Surrogate-model predictions

Within estimated DFT-HSE06, substitutional vanadium adjacent to an interstitial lithium atom in Ge (remark: shallow levels aren't counted) is found to have a (2+/0) transition level above the valence band of 0.07 eV.